compound  method  remark  electron injection barrier [eV]
amorphous Hf0.6Sn0.4O2 on monolayer MoS2  ML-r²SCAN with hybrid band edges  a learned potential made the glass; this method failed a lab check  0.59
a-Sr0.7Ge0.3O1.3/InAs  ML-r²SCAN with hybrid band edges  a learned potential made the glass; this method failed a lab check  2.76
a-Si0.8Y0.2O1.9/InAs  ML-r²SCAN with hybrid band edges  a learned potential made the glass; this method failed a lab check  4.70
a-Sc0.8Ge0.2O1.6/Ge  ML-r²SCAN with hybrid band edges  a learned potential made the glass; this method failed a lab check  2.55
a-Ti0.6Y0.4O1.8/AlGaAs2  ML-r²SCAN with hybrid band edges  a learned potential made the glass; this method failed a lab check  0.34
amorphous Zn0.9Ga0.1O1.05 on 4H-SiC  ML-r²SCAN with hybrid band edges  a learned potential made the glass; this method failed a lab check  -1.78
amorphous B0.9Nb0.1O1.6 on Ge7Sn  ML-r²SCAN with hybrid band edges  a learned potential made the glass; this method failed a lab check  3.19
amorphous Lu0.6P0.4O1.09N0.27 on Si  ML-r²SCAN with hybrid band edges  a learned potential made the glass; this method failed a lab check  2.28
amorphous Dy1O1.29N0.14 on GaN  ML-r²SCAN with hybrid band edges  a learned potential made the glass; this method failed a lab check; 4f levels left out  1.20
a-Ta0.6Zr0.4O2.3/4H-SiC  ML-r²SCAN with hybrid band edges  a learned potential made the glass; this method failed a lab check  0.33
a-Al0.5Hf0.5O1.07N0.46/single-layer MoS2  ML-r²SCAN with hybrid band edges  a learned potential made the glass; this method failed a lab check  1.95
amorphous Hf0.5Sc0.5O1.5N0.17 on Si  ML-r²SCAN with hybrid band edges  a learned potential made the glass; this method failed a lab check  1.35
amorphous Zr0.7Si0.3O2 on Ge  ML-r²SCAN with hybrid band edges  a learned potential made the glass; this method failed a lab check  2.62
a-Y0.8Ta0.2O1.7/single-layer MoS2  ML-r²SCAN with hybrid band edges  a learned potential made the glass; this method failed a lab check  3.21
a-Ba0.8Sc0.2O1.1/SiGe  ML-r²SCAN with hybrid band edges  a learned potential made the glass; this method failed a lab check  1.38
a-Ge0.6Mg0.4O1.16N0.29/Ge7Sn  ML-r²SCAN with hybrid band edges  a learned potential made the glass; this method failed a lab check  1.79